Surrogate-model predictions

Task: estimate the surrogate r²SCAN+rVV10 result for a ScPd3(100) (Pm-3m)/MoSi2(001) (I4/mmm) stack.
Answer: work per unit area to separate the interface into two free surfaces 4 J/m²